Predictions of a model fitted to DFT for known or invented materials (not simulated directly)

ML-DFT (r2SCAN) gives amorphous As73Y27 oxynitride with 17% N (remark: a learned potential made the glass) a predicted gap with tail states of 2.95 eV.